Machine-learning estimates, not calculations

Pm-3m ScPd3(110) on C2/m TaAs2(20-1) / ML-r²SCAN+rVV10 / interfacial work of separation 2.63 J m-2
CsCl-type TbZn (100)/cubic TiW (100) [bcc (100)] / ML-r²SCAN+rVV10 / interfacial work of separation 3.26 J m-2
P63/mmc Ti2AlC(0001) on Fm-3m BaO(100) / ML-r²SCAN+rVV10 (remark: this method failed a lab check: work of separation) / interfacial work of separation 1.36 J m-2
monoclinic Co2Al9 (001)/anti-ThCr2Si2-type Gd2BiO2 (001) / ML-r²SCAN+rVV10 / interfacial work of separation 2.11 J m-2
Cmcm ScGe(001) on Pm-3m YB6(111) / ML-r²SCAN+rVV10 / interfacial work of separation 1.8 J m-2
orthorhombic AuSn4 (001)/cubic AuZn (100) / ML-r²SCAN+rVV10 / interfacial work of separation 1.45 J m-2
hexagonal LaZn5 (10-10)/tetragonal Sr2ZnN2 (110) / ML-r²SCAN+rVV10 (remark: this method failed a lab check: work of separation) / interfacial work of separation 1.52 J m-2
trigonal ZrTe2 (0001)/hexagonal MoSe2 (0001) / ML-r²SCAN+rVV10 (remark: this method failed a lab check: work of separation) / interfacial work of separation 0.3 J m-2
orthorhombic InS (010)/chalcopyrite AgGaTe2 (110) / ML-r²SCAN+rVV10 / interfacial work of separation 0.59 J m-2
orthorhombic CaAg (001)/fcc Pd (100) / ML-r²SCAN+rVV10 / interfacial work of separation 3.33 J m-2
tetragonal Ba2SnO4 (001)/half-Heusler VFeSb (100) / ML-r²SCAN+rVV10 / interfacial work of separation 1.49 J m-2
P-6m2 TaN(10-10) on R-3m Sr2NBr(0001) / ML-r²SCAN+rVV10 (remark: this method failed a lab check: work of separation) / interfacial work of separation 0.22 J m-2
rhombohedral Pt3Te4 (0001)/fcc Cu (111) / ML-r²SCAN+rVV10 / interfacial work of separation 1.49 J m-2
tetragonal TiAl (101)/fcc Au (100) / ML-r²SCAN+rVV10 / interfacial work of separation 3.58 J m-2
cubic BaO (100)/orthorhombic PtF4 (100) / ML-r²SCAN+rVV10 / interfacial work of separation 1.31 J m-2
Ir(111) on BiOCl(001) (matlockite structure) / ML-r²SCAN+rVV10 (remark: this method failed a lab check: a work of adhesion's change between two substrates) / interfacial work of separation 0.43 J m-2